MgCrO4 [Cmcm], Li_Mg defect
functional: ML-r²SCAN with HSE06 band edges
remark: further charges may be stable
transition level above valence band (0/-1): 0.9 eV

Cu2SiSe3 [Cc], In_Si defect
functional: ML-HSE06 hybrid DFT
remark: further charges may be stable
transition level above valence band (0/-1): 0.0 eV